ML-DFT (r2SCAN) predicts that VWPd2 (Cmmm, orthorhombic) has a ρ of 12.8 g cm⁻³.
ML-DFT (r2SCAN) gives Os3AlSb9Te3 (R3, rhombohedral) a ρ of 8.59 g cm⁻³.
ML-DFT (r2SCAN) predicts that Au7InSn2As2 (I4/mmm, tetragonal) has a ρ of 11.8 g cm⁻³.
ML-DFT (r2SCAN) predicts that HfCoFe4 (P6/mmm, hexagonal) has a ρ of 9.7 g cm⁻³.
ML-DFT (r2SCAN) predicts that Zn8Ga4TaP3N16 (P1, triclinic) has a ρ of 6.17 g cm⁻³.
ML-DFT (r2SCAN) gives NbPt8In2 (C2/m, monoclinic) a ρ of 17.4 g cm⁻³.
ML-DFT (r2SCAN) predicts that Sr2Ga2S5 (Cc, monoclinic) has a ρ of 3.52 g cm⁻³.
ML-DFT (r2SCAN) gives Ta2VN5 (P2_1/c, monoclinic) a ρ of 8.55 g cm⁻³.